# Predictions of a model fitted to DFT for real and hypothetical materials

ML-r2SCAN predicts that RbIn5S8 [C2/m] has a gap slope with pressure of 81 meV/GPa.
ML-r2SCAN gives potassium hexafluorotechnetate(IV) [P-3m1] a gap slope with pressure of -12 meV/GPa.
ML-r2SCAN+rVV10 predicts that BaSn4Te5 [P31] has a gap slope with pressure of -85 meV/GPa.
ML-r2SCAN predicts that Ba2Si5C8 [Pmn21] has a gap slope with pressure of -2 meV/GPa.
ML-r2SCAN+rVV10 predicts that SiAgPS4 [I-4] has a gap slope with pressure of -63 meV/GPa.
ML-r2SCAN gives CaMg2Ga2P4 [R-3m] a gap slope with pressure of -5 meV/GPa.
ML-r2SCAN+U predicts that Mg2ZnNi12O15 [P-1] has a gap slope with pressure of 23 meV/GPa.
ML-r2SCAN predicts that BaAg2O2 [I41/amd] has a gap slope with pressure of -2 meV/GPa.
ML-r2SCAN+rVV10 predicts that Gd3Na3Bi4 [I-43d] has a gap slope with pressure of -10 meV/GPa.
ML-r2SCAN+U gives GaGeWO6 [P42nm] a gap slope with pressure of 3 meV/GPa.
ML-r2SCAN+rVV10 gives Ge4SSe3 [R3m] a gap slope with pressure of -95 meV/GPa.
ML-r2SCAN predicts that FeAs4 [C2221] has a gap slope with pressure of 14 meV/GPa.